{"compound": "R-3m As(0001) on Pnma SnSe(100)", "method": "ML-r2SCAN+rVV10", "remark": "this method failed a lab check", "ideal work of separation [J/m^2]": 0.38}
{"compound": "monoclinic AlNbO4 (20-1) grown on cubic GaN (100)", "method": "ML-r2SCAN+rVV10 with HSE06 band edges", "valence-band offset (AlNbO4 minus GaN) [eV]": -1.53}
{"compound": "ZrCuGa", "space_group": "P-6m2, no. 187", "system": "(10-11) face", "method": "ML-r2SCAN+rVV10", "WF [eV]": 3.91}
{"compound": "In0.3125Ga0.6875As0.9375Sb0.0625/Al0.75Ga0.25As0.875Sb0.125 on In0.5625Al0.4375P(001)", "method": "ML-HSE06 with spin–orbit coupling", "remark": "this method failed a lab check", "valence-band offset (In0.3125Ga0.6875As0.9375Sb0.0625 minus Al0.75Ga0.25As0.875Sb0.125) [eV]": 0.41}
{"compound": "B1 MgO (100)/tetragonal Nb3B2 (100) junction, fit 4", "method": "ML-r2SCAN+rVV10", "remark": "this method failed a lab check", "ideal work of separation [J/m^2]": 1.50}
{"compound": "a-Hf85Ge15 (at.%)", "method": "ML-r2SCAN with HSE06's shift", "remark": "a learned potential made the glass; this method failed a lab check", "predicted optical band gap Eg from the Tauc plot [eV]": 2.68}
{"compound": "InGaP2 (001)/ScGa interface", "method": "ML-r²SCAN", "interfacial energy γ [J/m^2]": -0.65}
{"compound": "Ti (11-20)/1L InSe contact", "method": "ML-r2SCAN+rVV10 with HSE06 band edges", "remark": "this method failed a lab check", "Schottky barrier to the conduction band [eV]": 0.97}
{"compound": "Rh3Pd on a ZrO2 substrate", "method": "ML-r²SCAN", "remark": "a learned potential made the glass; this method failed a lab check", "gate electrode EWF [eV]": 4.79}
{"compound": "In0.25Al0.125Ga0.625As/AlAs1−xSbx (x = 0.5) heterojunction, strained to InP (110)", "method": "ML-HSE06 with spin–orbit coupling", "remark": "this method failed a lab check", "valence-band offset (In0.25Al0.125Ga0.625As minus AlAs0.5Sb0.5) [eV]": 0.03}
{"compound": "HgxCd1−xS (x = 0.4375)/MgSe1−xTex (x = 0.0625) heterojunction, strained to MgSe (110)", "method": "ML-HSE06 with spin–orbit coupling", "remark": "this method failed a lab check", "conduction-band offset (MgSe0.9375Te0.0625 minus Hg0.4375Cd0.5625S) [eV]": 1.69}
{"compound": "Pbam Ca2SnO4(101) on I-42d CuGaSe2(110)", "method": "ML-r2SCAN+rVV10", "remark": "this method failed a lab check", "ideal work of separation [J/m^2]": 0.93}